Calculated results with some random noise added

When N in place of one O atom next to a Cu_i interstitial in α-Al2O3 is calculated with approximate HSE06, the transition level above valence band (+2/+1) is 1.19 eV.
When the 1NN complex of the Hf vacancy with S on the O sublattice in monoclinic HfO2 is calculated with approximate HSE06 (remark: S_O–v_Hf(0) can rearrange into a lower defect; S_O–v_Hf can rearrange into a lower defect), the thermodynamic 0/-2 level above the valence band is 3.36 eV.
We ran approximate HSE06 on Ge on Si's site next to interstitial C in 4H-SiC in P63mc and found that its ε(0/-1) referenced to the valence band edge is 2.7 eV.
When the first-neighbour pair formed by a single Ca atom replacing Ga and substitutional Li on the Ga site in β-Ga2O3 is calculated with approximate HSE06, the transition level above valence band (-1/-2) is 2.04 eV.